formula; space group; system; functional; remark; result
ScTaRh2; P4/mmm, no. 123; -; ML-r2SCAN; -; plasma frequency 5.48 eV
ScSi2Ni5Hg2Pt4; Cm, no. 8; -; ML-r2SCAN; -; plasma frequency 3.59 eV
YPt6Si6; Amm2; neutral Y vacancy, Y-rich; ML-r2SCAN; -; formation energy 3.39 eV
Rb2PdF6; Fm-3m; (110) surface, from the bulk band edges; ML-r2SCAN; -; ionization energy 8.65 eV
a-HfO2–crystalline TaWN2 interface; -; -; ML-r2SCAN; "a learned potential made the glass; this method failed a lab check"; effective work function 4.60 eV
Rb2AcPuO6; P2_1/c, no. 14; -; ML-r2SCAN; -; electron effective mass 24.1 electron masses
Fe12TiO20; I23, no. 197; V_Ti defect, in the growth that favours it most; ML-r²SCAN with HSE06 band edges; further charges may be stable; formation energy with Fermi level in mid gap 4.01 eV
CaY2F10; Pc; -; ML-r²SCAN+U; -; electron effective mass 13.2 electron masses
B5As3S3; Pna2_1, no. 33; (010) surface; ML-r²SCAN+rVV10; -; ionization energy 5.42 eV
ordered ZnGe0.5Si0.5P2; I-4, no. 82; Fe_Zn defect; ML-HSE06; further charges may be stable; transition level above valence band (0/-1) 1.35 eV
RuAl(110) bonded to HfN(001) (rock salt type); -; -; ML-r²SCAN+rVV10; this method failed a lab check; work of separation 3.48 J/m²
GaAsSb (Sb fraction 0.6875)/In0.0625Al0.9375As0.375Sb0.625 interface (substrate: GaSb(001)); -; -; ML-HSE06 with spin–orbit coupling; this method failed a lab check; hole barrier from the first layer into the second 0.49 eV